Rough figures, taken from calculations and perturbed at random

[approximate HSE06] hafnon, HfSiO4, Si vacancy (remark: v_Si(+2) can rearrange into a lower defect; the host may rearrange around v_Si(+2); v_Si(0) can rearrange into a lower defect; v_Si can rearrange into a lower defect): charge transition level (+2/0) below the conduction band minimum = 7.01 eV
[approximate HSE06] wurtzite AlN, empty N lattice site in the first coordination shell of the V_Al defect: ε(+2/+1) measured down from the conduction band edge = 4.47 eV
[approximate HSE06] Hf0.5Zr0.5O2 in hafnia's polar orthorhombic form, with Hf and Zr in alternate (001) planes, Sr occupying one Hf site next to substitutional N on the O site (remark: the host may rearrange around N_O–Sr_Hf(+3)): ε(+3/+2) measured down from the conduction band edge = 4.89 eV
[approximate HSE06] polar orthorhombic HfO2, N on O's site: charge transition level (+3/+2) below the conduction band minimum = 5.08 eV